Learned estimates of DFT results for real and hypothetical materials (not simulated directly)

Pd2Ac5 (space group C2/c), (100)-oriented surface by ML-r2SCAN meta-GGA -> E_surf 0.72 J m-2